a-LaHfAlOx (La:Hf:Al = 43:41:16) by ML-r2SCAN+rVV10 (remark: a learned potential made the glass) -> material density 7.11 g cm⁻³